Rough figures, taken from calculations and perturbed at random

When the Y_Al substitutional defect next to the Ga_Al substitutional defect in α-Al2O3 (space group R-3c) is calculated with approximate HSE06, the transition level above valence band (0/-2) is 7.34 eV.
When Si at a site normally held by Hf as a nearest neighbour of N substituting for O in ferroelectric orthorhombic HfO2 is calculated with approximate HSE06 (remark: N_O–Si_Hf(+5) has rearranged away from the named sites; N_O–Si_Hf(+5) may not be converged; the host may rearrange around N_O(+5); N_O(+5) may not be converged), the complex binding energy for total charge +5 is 3.62 eV.
We ran approximate HSE06 on a B atom occupying a Ga site paired with a F interstitial in wurtzite GaN (remark: B_Ga–F_i can rearrange into a lower defect; F_i can rearrange into a lower defect) and found that its E_B (neutral) is 1.16 eV.
When F on the O sublattice in the first coordination shell of Zr substituting for Si in α-quartz SiO2 is calculated with approximate HSE06, the binding energy evaluated at the conduction band's bottom is 0.49 eV.
We ran approximate HSE06 on Ti substituting for Si with a single O interstitial as its nearest neighbour in 4H-SiC and found that its complex binding energy, Ti_Si(0) + O_i(0) → Ti_Si–O_i(0) is 1.16 eV.
We ran approximate HSE06 on Al substituting for Zr paired with La substituting for Hf in HfZrO4 (space group Pc) (an ordered alloy) (remark: the host may rearrange around Al_Zr–La_Hf(0)) and found that its E_B (neutral) is 1.42 eV.
When the Cl_Te-V_Te pair in zinc-blende CdTe is calculated with approximate HSE06 (remark: the host may rearrange around Cl_Te–v_Te(+1); the host may rearrange around Cl_Te–v_Te(-1)), the ε(+1/-1) − E_V is 1.73 eV.
We ran approximate r2SCAN on F_O–V_O pair, q = +3 in GeO2 (space group P42/mnm) (rutile) (remark: The guest and the vacancy have formal charges of one sign, so they may repel, and be kept together only by the definition) and found that its hopping barrier for long-range diffusion (along [0 0 1]) is 1.31 eV.